Estimates for ideal, clean interfaces

Formula & Theory & Remark & Ideal work of separation [J m⁻²] \\
\hline
Pm$\bar{3}$m SmRh(111) on a P6$_{3}$/mmc TaS$_{2}$(0001) substrate & estimated r2SCAN+rVV10 & - & 2.49 \\
Pm$\bar{3}$m SrTl(110) on a P6/mmm ThIr$_{5}$(10$\bar{1}$0) substrate & estimated r2SCAN+rVV10 & - & 2.85 \\
C2/m Zn2V2O7(110) on Fm-3m CaF2(111) & estimated r2SCAN+rVV10 & - & 0.71 \\
Fm$\bar{3}$m Au(100) on a P$\bar{4}$3m Cu$_{3}$NbS$_{4}$(100) substrate & estimated r2SCAN+rVV10 & this method failed a lab check: work of separation & 1.15 \\